Neither calculated nor measured, every value below is a machine-learned model's estimate of what the named method would find. Some random noise has been added.

The surrogate r2SCAN data give the work of separation after relaxation for the La(111)/Ti-terminated TiB2(0001) boundary decorated with 9.5e14 Cl atoms per square centimetre (remark: not checked against measurements) as 0.7 J m-2.
Method: surrogate r2SCAN; property: best-site segregation energy (interface minus semiconductor interior); structure: an interface between La and SiGe(001) containing an interstitial Li atom (remark: an idealized interface); value: -0.8 eV.
Q: What is the surrogate r2SCAN+rVV10 work of separation (relaxed separated slabs minus the joined interface, per unit area, with the impurity on its preferred side) for the RuAl(110)/YOF(0001) stack with 8.1 atoms of Cl per square nanometre between the layers (remark: this method failed a lab check: a work of adhesion's change between two substrates)? A: about 0.2 J m-2.
In the surrogate r2SCAN+rVV10 description of Os(0001) on β-gallia-type Ga2O3(100) with Cr at 3.8 atoms per nm² trapped beneath the film (remark: this method failed a lab check: a work of adhesion's change between two substrates), the film-substrate work of separation (including relaxation, with the impurity remaining on the surface where it is more stable) is about 1.8 J m-2.
In the case of Mo(110) deposited over 10.8 atoms/nm² of S on CaO(110) (remark: not checked against measurements), the relaxed separation energy per unit area from surrogate r2SCAN is 0.67 J m-2.
For the total neutral-cluster binding energy for a dopant-vacancy complex of composition AlIn3V in diamond cubic Si (Fd-3m), the surrogate HSE06 value is 6.0 eV.
Question: For an extra Ni atom between lattice sites held at the vacancy-centred P4V cluster in Si, what is the trap binding energy (last interstitial only, all species neutral, positive if trapped) in surrogate HSE06? Answer: 3.26 eV.
With the surrogate r2SCAN functional, the impurity-modified work of separation for HfSi(111) coated with Ag(001), with an amount of Al equivalent to 1 ML at the boundary (remark: not checked against measurements) works out to about 1.7 J m-2.
Surrogate r2SCAN+rVV10 puts the work of separation for Mg(0001) on TiB(101) with F at a coverage of 0.85 ML between them (remark: this method has passed no lab check, and failed one on pairs that react) at about 2.0 J m-2.
